Properties predicted by machine learning for known or invented materials

When F-43m InP(100)/Fdd2 Sr₃P₄(010) is calculated with ML-r2SCAN+rVV10 (remark: this method failed a lab check), the W_sep is 1.07 J m⁻².

When Cmmm Ta₅B₆(010)/Pa-3 RuTe₂(100) is calculated with ML-r2SCAN+rVV10 (remark: this method failed a lab check), the W_sep is 2.23 J m⁻².

We ran ML-r2SCAN+rVV10 on P4₂/mnm TaO₂(110)/P31c Si₃N₄(10-10) (remark: this method failed a lab check) and found that its W_sep is 2.37 J m⁻².

We ran ML-r2SCAN+rVV10 on Fm-3m NdTe(100)/P6₃/mmc TiSe(10-10) (remark: this method failed a lab check) and found that its W_sep is 0.85 J m⁻².

When F-43m GaAs(110)/Pmc2₁ RhGaN₂(010) [wurtzite (10-10)] is calculated with ML-r2SCAN+rVV10 (remark: this method failed a lab check), the W_sep is 1.66 J m⁻².

When F-43m ZnTe(110)/I4/mmm Ba₂ZrO₄(110), lattice match 3 is calculated with ML-r2SCAN+rVV10 (remark: this method failed a lab check), the W_sep is 0.80 J m⁻².

When Fm-3m Co2FeAl(111) on F-43m ZnTe(100), fit 2 is calculated with ML-r2SCAN+rVV10 (remark: this method failed a lab check), the W_sep is 2.11 J m⁻².

We ran ML-r2SCAN+rVV10 on P6₄22 TaSi₂(0001)/Fm-3m NaI(100) (remark: this method failed a lab check) and found that its W_sep is 0.58 J m⁻².